Estimates, from a fitted model

Columns: ML-estimated highest phonon frequency [cm⁻¹]; ML-estimated volume per atom [Å³]
KAgC2O2 | 1778, 16.3
RhAuSc2 | 225, 17.7
(NH4)2KCoF6 | 2365, 9.6
HoGeCu | 220, 18.5
MgCd2Se3 | 281, 27
GeBiTe3 (R-3) | 261, 32
RhPO4 | 1096, 11.4
Na2MnF6 | 635, 13.1
HgC2As2 | 1325, 22
InSnS | 280, 26
OsCu2O4 | 721, 11.1
Ca11Sn3O8 | 461, 19.3
Hg0.9Ca0.1Te | 182, 33
YSi2B12 | 1083, 9.7
Na3BSe3 | 857, 24
CaNb3Fe4O14 | 813, 11.1
Er2CdC | 424, 21
Zr2Ni3Si4 | 449, 13.9
CaGaPH | 1487, 17.5
Sr2Fe0.873La0.097Te0.89O6 | 755, 12.7
ErZnGe | 231, 19.8
CaMg2TeSe6 | 282, 25
Al0.57Ga0.43P | 449, 20
Pd34S11 | 357, 15.0